Values estimated by a neural network for materials that may not exist:

ML-DFT (r2SCAN) run on (1 3 1) monoclinic Lu2MnHf2N5 surface (C2/m, monoclinic) finished: surface energy = 1.43 J/m²
an ML model of the study of a defect (r2SCAN, against HSE06's band edges) run on LiTaO3 (R3c), V on Ta's site (remark: further charges may be stable) finished: defect's formation energy in mid-gap, under the growth that favours it = 0.86 eV